Wherever a method is named below, the value is a machine-learned estimate of what it would give, not a calculation or measurement. Some random noise has been added.

At the ML-r2SCAN+rVV10 level, the interfacial work of separation for rutile-type TiO2 (110) covered first with carbon at 13.1 atoms per nm² and then with Ru (0001) (remark: this method failed a lab check: a work of adhesion's change between two substrates) is 1.6 J m-2.
For the work of adhesion (energy per area to part the interface into relaxed surfaces, leaving the impurity where the energy is lower) for the Au (111)/NiSi2 (110) interface with boron at 0.55 monolayer coverage (remark: not checked against measurements), the ML-r²SCAN value is about 1.4 J m-2.
The ML-r²SCAN functional places the separation energy per unit area (after relaxation, impurity kept on the side that minimizes the energy) for a layer of La (001) on a substrate of GaN (11-20) with boron at 1 monolayer coverage sandwiched between them (remark: not checked against measurements) at 1.7 J m-2.
Property: relaxed separation energy per unit area; system: a film of Al3Sc (111) on YOF (0001) with hydrogen at a dose of 6.9e14 cm^-2 at the interface (remark: this method failed a lab check: a work of adhesion's change between two substrates); ML-r2SCAN+rVV10 value: 0.3 J m-2.
What does ML-r²SCAN give for the impurity-modified work of separation of an overlayer of Au (001) on IrO2 (110) with sulfur at a coverage of 0.56 ML at the buried interface (remark: not checked against measurements)? 0.4 J m-2.
With ML-r2SCAN+rVV10, the relaxed separation energy per unit area for the interface between Al3Sc (111) and WSi2 (001) containing chlorine at a coverage of 0.92 ML (remark: this method has passed no lab check, and failed one on pairs that react) is 1.5 J m-2.
With the ML-r²SCAN functional, the work of separation (relaxed, with the impurity staying on whichever surface gives the lower energy) for a layer of RuAl (110) on a substrate of YOF (0001) with a sheet density of 6.0e14 nitrogen atoms per cm² sandwiched between them (remark: not checked against measurements) works out to about 0.3 J m-2.
At the ML-r²SCAN level, the relaxed work of separation (impurity left on the energetically preferred surface) for Co (0001)/corundum-type In2O3 (01-12) with 4.7e14 nitrogen atoms per square centimetre between film and substrate (remark: not checked against measurements) is about 1.3 J m-2.
Modelling a layer of RuAl (110) on a substrate of LaScO3 (001) with sulfur at 3/4 monolayer coverage sandwiched between them (remark: this method failed a lab check: a work of adhesion's change between two substrates) with ML-r2SCAN+rVV10, one finds that the relaxed adhesion energy (work per area to split the interface, minimized over which surface keeps the impurity) is 0.5 J m-2.
The work of adhesion (energy per area to part the interface into relaxed surfaces, leaving the impurity where the energy is lower) obtained with ML-r²SCAN for the Cu (111)-on-SnO2 (101) interface carrying a sheet density of 7.4e14 silicon atoms per cm² (remark: not checked against measurements) is 2.1 J m-2.
Entry for an overlayer of Pt (001) on WO3 (010) with an amount of sulfur equivalent to 1/4 ML at the buried interface (remark: this method failed a lab check: a work of adhesion's change between two substrates): ML-r2SCAN+rVV10 relaxed interfacial work of separation = about 0.40 J m-2.
Method: ML-r2SCAN+rVV10; property: relaxed film-substrate work of separation; structure: Ce (111) deposited over titanium at an areal density of 7.2 nm^-2 on ZrC (001) (remark: this method has passed no lab check, and failed one on pairs that react); value: 2.75 J m-2.
Question: For Au (111) on RuO2 (110) with chlorine at 6.8 atoms per nm² trapped beneath the film (remark: not checked against measurements), what is the relaxed separation work (lower of the values for leaving the impurity on the film or on the substrate) in ML-r²SCAN? Answer: 0.4 J m-2.
Here the work of adhesion (energy per area to part the interface into relaxed surfaces, leaving the impurity where the energy is lower) for the NiAl (110)/ZrC (001) interface after the addition of chlorine at 4.5 atoms per nm² (remark: this method has passed no lab check, and failed one on pairs that react) is given by ML-r2SCAN+rVV10 as about 0.4 J m-2.
For the relaxed work of separation (cost per unit area of detaching the film, with the impurity on the more favourable face) of the W (110)/CaF2 (111) interface with 5.2 atoms/nm² of oxygen (remark: not checked against measurements), ML-r²SCAN yields about 0.3 J m-2.
Q: What is the ML-r2SCAN+rVV10 separation energy per unit area (after relaxation, impurity kept on the side that minimizes the energy) for Ta (110) deposited over 7.8e14 atoms/cm² of carbon on N-terminated Ta2N (-12-11) (remark: this method has passed no lab check, and failed one on pairs that react)? A: about 4.4 J m-2.
The ML-r²SCAN relaxed separation work (lower of the values for leaving the impurity on the film or on the substrate) for Cr (110) on Ta2O5 (111) with an amount of nitrogen equivalent to 0.62 ML trapped beneath the film (remark: not checked against measurements) is 0.8 J m-2.
In the case of Sn (100) in contact with Pd2Si (10-11) across an interface containing oxygen impurities at 9.4e14 cm⁻² (remark: this method has passed no lab check, and failed one on pairs that react), the work of separation (relaxed, with the impurity staying on whichever surface gives the lower energy) from ML-r2SCAN+rVV10 is about 1.6 J m-2.
